| compound | method | remark | result |
|---|---|---|---|
| P-3m1 Tm2O2S(0001) on I41/amd LuVO4(100) | ML-r2SCAN+rVV10 with HSE06 band edges | 4f levels left out | valence band offset of Tm2O2S with respect to LuVO4 2.22 eV |
| GeSe (100) on top of Xe (100) | ML-r2SCAN+rVV10 with HSE06 band edges | - | valence band offset of GeSe with respect to Xe 3.14 eV |
| SrZrN2 (10-14) on top of MgO (100) | ML-r2SCAN+rVV10 with HSE06 band edges | - | valence band offset of SrZrN2 with respect to MgO 2.59 eV |
| PbSe (110) on top of CaCO3 (21-34), coincidence cell 3 | ML-r2SCAN+rVV10 with HSE06 band edges | - | valence band offset of PbSe with respect to CaCO3 3.01 eV |
| I4/mmm Tb2O2Te(101) on P42/mnm ZnF2(100) | ML-r2SCAN+rVV10 with HSE06 band edges | 4f levels left out | valence band offset of Tb2O2Te with respect to ZnF2 5.27 eV |
| Pna21 MgSiN2(010) on Fm-3m MgS(100), fit 2 | ML-r2SCAN+rVV10 with HSE06 band edges | - | valence band offset of MgSiN2 with respect to MgS -0.45 eV |
| CaF2 (110) on top of SiC (110) (F-43m) | ML-r2SCAN+rVV10 with HSE06 band edges | - | valence band offset of CaF2 with respect to SiC -5.23 eV |
| GeS (100) on top of ZnSnSb2 (101) | ML-r2SCAN+rVV10 with HSE06 band edges | - | valence band offset of GeS with respect to ZnSnSb2 -0.73 eV |
| P-3m1 La2O3(0001) on P42/mnm SnO2(100) | ML-r2SCAN+rVV10 with HSE06 band edges | - | valence band offset of La2O3 with respect to SnO2 1.01 eV |
| HfO2 (010) (Pbca) on top of ZnSe (110) | ML-r2SCAN+rVV10 with HSE06 band edges | - | valence band offset of HfO2 with respect to ZnSe -2.85 eV |
| P63/mmc TlInS2(0001) on Pca21 HfO2(100) | ML-r2SCAN+rVV10 with HSE06 band edges | - | valence band offset of TlInS2 with respect to HfO2 4.09 eV |
| PtP2 (110) on top of BaMg2Sb2 (10-11) | ML-r2SCAN+rVV10 with HSE06 band edges | - | valence band offset of PtP2 with respect to BaMg2Sb2 -0.35 eV |
| MgB4 (100) on top of CuInS2 (101) | ML-r2SCAN+rVV10 with HSE06 band edges | - | valence band offset of MgB4 with respect to CuInS2 1.39 eV |
| Pbcm CaNb2O4(100) on R-3 ZnPtF6(01-12) | ML-r2SCAN+rVV10 with HSE06 band edges | - | valence band offset of CaNb2O4 with respect to ZnPtF6 3.16 eV |
| SrGa2Te4 (010) on top of LiAlSi (110) | ML-r2SCAN+rVV10 with HSE06 band edges | - | valence band offset of SrGa2Te4 with respect to LiAlSi -0.91 eV |
| NdPdBi (110) on top of CaF2 (110) | ML-r2SCAN+rVV10 with HSE06 band edges | 4f levels left out | valence band offset of NdPdBi with respect to CaF2 6.83 eV |
| BaF2 (110) on top of TeO2 (110) | ML-r2SCAN+rVV10 with HSE06 band edges | - | valence band offset of BaF2 with respect to TeO2 -2.56 eV |
| ZrOS (110) on top of Si (111) | ML-r2SCAN+rVV10 with HSE06 band edges | - | valence band offset of ZrOS with respect to Si -2.25 eV |
| cubic HfO2 (110) on top of LaSF (101), coincidence cell 3 | ML-r2SCAN+rVV10 with HSE06 band edges | - | valence band offset of HfO2 with respect to LaSF -1.00 eV |
| RbAgO (100) on top of ZnCN2 (110) | ML-r2SCAN+rVV10 with HSE06 band edges | - | valence band offset of RbAgO with respect to ZnCN2 1.48 eV |
| LiF (100) on top of Sr2Nb2O7 (010) | ML-r2SCAN+rVV10 with HSE06 band edges | - | valence band offset of LiF with respect to Sr2Nb2O7 -1.93 eV |
| trigonal La2O3 (0001) on top of CuGaSe2 (110) | ML-r2SCAN+rVV10 with HSE06 band edges | - | valence band offset of La2O3 with respect to CuGaSe2 -2.17 eV |
| SiC (110) (F-43m) on top of HoAuSn (110) | ML-r2SCAN+rVV10 with HSE06 band edges | 4f levels left out | valence band offset of SiC with respect to HoAuSn -1.67 eV |
| CaTiO3 (010) on top of ZnP2 (001), coincidence cell 2 | ML-r2SCAN+rVV10 with HSE06 band edges | - | valence band offset of CaTiO3 with respect to ZnP2 -2.28 eV |
| RuP2 (101) on top of Sr3P2O8 (0001) | ML-r2SCAN+rVV10 with HSE06 band edges | - | valence band offset of RuP2 with respect to Sr3P2O8 1.98 eV |
| R-3m AgInO2(01-12) on I4/m In2Te5(101) | ML-r2SCAN+rVV10 with HSE06 band edges | - | valence band offset of AgInO2 with respect to In2Te5 -1.05 eV |
| InGaP2 (100) [zincblende (110)] on top of WS2 (0001) | ML-r2SCAN+rVV10 with HSE06 band edges | - | valence band offset of InGaP2 with respect to WS2 0.03 eV |
| Li2O (111) on top of Rb2S5 (001) | ML-r2SCAN+rVV10 with HSE06 band edges | - | valence band offset of Li2O with respect to Rb2S5 -0.15 eV |
| AlInAs2 (100) [zincblende (110)] on top of GaP (100) | ML-r2SCAN+rVV10 with HSE06 band edges | - | valence band offset of AlInAs2 with respect to GaP 0.28 eV |
| Pca21 ZrO2(110) on Pnnm RuSb2(010) | ML-r2SCAN+rVV10 with HSE06 band edges | - | valence band offset of ZrO2 with respect to RuSb2 -3.11 eV |
| InGaO3 (0001) on top of CuBS2 (101) | ML-r2SCAN+rVV10 with HSE06 band edges | - | valence band offset of InGaO3 with respect to CuBS2 -2.68 eV |
| BiOI (001) on top of RuSe2 (100) | ML-r2SCAN+rVV10 with HSE06 band edges | - | valence band offset of BiOI with respect to RuSe2 -1.31 eV |